Properties predicted by machine learning (not first-principles results):

Q: What does ML-HSE06 give for CBr3 in R-3?
A: The predicted VBM–CBM gap is 4.40 eV.

Q: What does ML-HSE06 give for monoclinic NaCa3Mn8O16 in #6?
A: The predicted VBM–CBM gap is 1.84 eV.

Q: What does ML-HSE06+D3 give for RhPS in Pbca?
A: The predicted VBM–CBM gap is 2.07 eV.

Task: estimate the ML-HSE06+D3 result for Ba2Sr2Cu2MgScO5TeSF in Pmma.
Answer: predicted VBM–CBM gap 2.46 eV